Surrogate-model predictions

Compound; Functional; Remark; Interfacial work of separation [J/m²]
Fm-3m ZrC(100) on I41/amd ZrSiO4(110); ML-estimated r²SCAN+rVV10; this method failed a lab check: work of separation; 0.7
Li(110) in contact with V-terminated A15-structured V3Si(001); ML-estimated r²SCAN+rVV10; this method has passed no lab check, and failed one on pairs that react; 1.97